Estimated by a model fitted to DFT

Calculations on SrSnO3 (101)/BiInO3 (110) with surrogate r²SCAN+rVV10 yield a work of separation (WoS) of 1.46 J/m2.
Calculations on Sc3InN (110)/ZnAs (010) with surrogate r²SCAN+rVV10 (remark: this method failed a lab check: work of separation) yield a work of separation (WoS) of 2.23 J/m2.
With surrogate r²SCAN+rVV10, we obtain for Ca2PI (0001)/c-BN (111)A a work of separation (WoS) of 0.31 J/m2.
With surrogate r²SCAN+rVV10, we obtain for Fm-3m HfN(100) on I-42d SiO2(001) (remark: this method failed a lab check: work of separation) a work of separation (WoS) of 2.14 J/m2.
Calculations on Pnma MoO3(100) on Pnma CaTiO3(010) with surrogate r²SCAN+rVV10 yield a work of separation (WoS) of 0.79 J/m2.
Calculations on TmIn3 (110)/ScPt (110) with surrogate r²SCAN+rVV10 yield a work of separation (WoS) of 2.3 J/m2.
Calculations on CuZn(110) on TaB(111) (CrB structure) with surrogate r²SCAN+rVV10 (remark: this method has passed no lab check, and failed one on pairs that react) yield an interfacial cleavage energy of 3.3 J/m2.
Calculations on PtAs2 (110)/MgO (100) with surrogate r²SCAN+rVV10 yield a work of separation (WoS) of 0.48 J/m2.
With surrogate r²SCAN+rVV10, we obtain for LaRu2 (110)/rhombohedral MoS2 (0001) (remark: this method failed a lab check: work of separation) a work of separation (WoS) of 1.64 J/m2.
Calculations on TaGe2 (10-10)/LaLuO3 (100) with surrogate r²SCAN+rVV10 (remark: this method failed a lab check: work of separation) yield a work of separation (WoS) of 1.8 J/m2.
With surrogate r²SCAN+rVV10, we obtain for I41/amd Sn(100) on Fm-3m Au(110) a work of separation (WoS) of 1.86 J/m2.
Calculations on Ag (100)/CoCr2O4 (110) with surrogate r²SCAN+rVV10 (remark: this method failed a lab check: work of separation) yield a work of separation (WoS) of 1.33 J/m2.
Calculations on SrRuO3 (100)/CdTe (110) with surrogate r²SCAN+rVV10 (remark: this method failed a lab check: work of separation) yield a work of separation (WoS) of 0.67 J/m2.
Calculations on Fd-3m PrPt2(100) on I4/mmm BaO2(001) with surrogate r²SCAN+rVV10 (remark: this method failed a lab check: work of separation) yield a work of separation (WoS) of 2.11 J/m2.
With surrogate r²SCAN+rVV10, we obtain for MgB2 (10-10)/tetragonal HfO2 (101) (remark: this method failed a lab check: work of separation) a work of separation (WoS) of 2.43 J/m2.
Calculations on P6/mmm VB2(10-11) on P63/mmc MoTe2(0001) with surrogate r²SCAN+rVV10 (remark: this method failed a lab check: work of separation) yield a work of separation (WoS) of 0.51 J/m2.